These calculated values have been blurred a little, so none is exact.

The approximate DFT-HSE06 result for the binding energy (positive if they attract) (between neutral defects) of N on O's site next to a vacancy of O in theta-Al2O3 (C2/m) is about 1.29 eV.
Note on the Sn<sub>Hf</sub>–O<sub>i</sub> center in monoclinic HfO<sub>2</sub>: binding energy (positive if they attract) (between neutral defects) with approximate DFT-HSE06 is -0.2 eV.
Note on the N<sub>O</sub>–Li<sub>i</sub> center in ZnO: binding energy (positive if they attract) (between neutral defects) with approximate DFT-HSE06 is 1.95 eV.
Question: For the N<sub>O</sub>–N<sub>O</sub> center in C-type Y<sub>2</sub>O<sub>3</sub>, what is the binding energy (positive if they attract) (between neutral defects) in approximate DFT-HSE06? Answer: about 0.68 eV.
Entry for the Y<sub>Hf</sub>–H<sub>i</sub> center in baddeleyite-type HfO<sub>2</sub>: approximate DFT-HSE06 binding energy (positive if they attract) (between neutral defects) = 4.73 eV.
For the B<sub>C</sub>–B<sub>C</sub> center in zincblende SiC, the approximate DFT-HSE06 binding energy (positive if they attract) (between neutral defects) is 1.3 eV.
Result for the C<sub>O</sub>–Ga<sub>Zr</sub> center in baddeleyite (ZrO<sub>2</sub>), approximate DFT-HSE06 level, binding energy (positive if they attract) (between neutral defects): 3.33 eV.
If you need the binding energy (positive if they attract) (between neutral defects) for the Ga<sub>Al</sub>–Ga<sub>Al</sub> center in α-Al<sub>2</sub>O<sub>3</sub>, approximate DFT-HSE06 gives -0.44 eV.
In approximate DFT-HSE06, the binding energy (positive if they attract) (between neutral defects) associated with the O<sub>N</sub>–S<sub>N</sub> center in GaN is about 0.27 eV.
The approximate DFT-HSE06 prediction for the binding energy (positive if they attract) (between neutral defects) of the In<sub>Hf</sub>–Mg<sub>Hf</sub> center in monoclinic HfO<sub>2</sub> (P2<sub>1</sub>/c) (remark: the host may rearrange around In_Hf–Mg_Hf(0)) is 1.30 eV.
Applied to the Al<sub>Si</sub>–Hf<sub>Si</sub> center in alpha-quartz SiO<sub>2</sub> (P3<sub>2</sub>21), approximate DFT-HSE06 gives the binding energy (positive if they attract) (between neutral defects) as about 0.09 eV.
